Values estimated by a neural network for materials that may not exist (not calculations).

With ML-DFT (r2SCAN), we obtain for the (100) facet of tetragonal C1 Ga2 Mn2 Sr1 (P4/mmm) an E_ads(N) from r2SCAN of -0.95 eV.

Calculations on monoclinic C1 Rh5 (P2_1/c) with ML-DFT (r2SCAN) yield an ω_p of 4.78 eV.